Provenance: each value below was estimated by a machine-learned model emulating the named method, and none was calculated or measured. Some random noise has been added.

If ML-estimated r2SCAN is used for substitutional Sb on the Si site where TaNi2 meets Si(111) (remark: an idealized interface), the resulting energy of segregation (dopant at the optimal interface site minus dopant in the semiconductor) is -1.17 eV.
Next is interstitial F and Y substituting for Ge in adjacent positions in the germanium lattice, where ML-estimated HSE06 puts the pair binding strength (energy by which the neutral pair lies below its separate neutral constituents) at 1.9 eV.
Estimated association energy (energy released on pairing, with all species neutral) for an extra Ni atom between lattice sites and W at an interstitial site on neighbouring sites in HfSiO4 (ML-estimated HSE06): 1.5 eV.
When an interface holding 0.29 ML of Mg between Be(0001) and rutile-type MgF2(101) (remark: this method failed a lab check: a work of adhesion's change between two substrates) is treated with ML-estimated r2SCAN+rVV10, the work of adhesion (energy per area to part the interface into relaxed surfaces, leaving the impurity where the energy is lower) is 0.8 J/m².
The predicted interface segregation energy (lowest-energy interface site minus semiconductor bulk site) for the Ru interstitial sitting between the AuGa film and the Ge(110) surface (remark: an idealized interface), using ML-estimated r2SCAN, is about -1.9 eV.
The ML-estimated r2SCAN functional places the segregation energy per atom (most stable interface position minus a position inside the semiconductor) for O at an interstitial site at the SiGe(110) face beneath a layer of Hf5Sn3 (relaxed from COD 1523285) (remark: an idealized interface) at about -2.2 eV.
For the segregation energy per atom (most stable interface position minus a position inside the semiconductor) of amorphous HfSiO4 on Si(001) with the Ga-on-Si substitution at the interface (remark: an idealized interface; a learned potential made the glass), ML-estimated r2SCAN yields about -0.1 eV.
Question: For one Li atom in an interstitial position and a vacant Si site on neighbouring sites in SiGe, ordered as zinc blende (the real alloy is random), what is the pair binding strength (energy by which the neutral pair lies below its separate neutral constituents) in ML-estimated HSE06? Answer: about 1.5 eV.
We report the ML-estimated HSE06 pair binding energy for the P-on-Ti substitution directly beside Si substituting for Ti in TiO2 (I41/amd) (remark: all defects neutral) as 0.67 eV.
For a system consisting of a defect pair in monolayer MoSe2 with Sn at a site normally held by Mo next to an adsorbed O atom, the ML-estimated HSE06 pair binding strength (energy by which the neutral pair lies below its separate neutral constituents) is 0.8 eV.
Here the interfacial work of separation for KCl(001) (rock salt structure) covered first with S impurities at 7.7e14 cm⁻² and then with Au(111) (remark: not checked against measurements) is given by ML-estimated r2SCAN as 0.1 J/m2.
The ML-estimated r2SCAN+rVV10 number for the work of separation of Ag(001) on Al-ended 211 MAX-type Ti2AlN(0001) with S at 3.3 atoms per nm² between them (remark: this method has passed no lab check, and failed one on pairs that react) is 1.3 J/m2.
The relaxed work of separation (cost per unit area of detaching the film, with the impurity on the more favourable face) obtained with ML-estimated r2SCAN for the In(101)/TiSi-ended Ti5Si3(0001) (Mn5Si3 structure) interface with F at a coverage of 0.50 ML (remark: not checked against measurements) is 0.74 J/m2.
